Surrogate-model predictions

formula  space group  case  method  binding energy at E_F = the conduction band's bottom [eV]
HfO2  Pca21  Be-on-Hf substitution next to the As_O substitutional defect  ML-predicted HSE06  0.51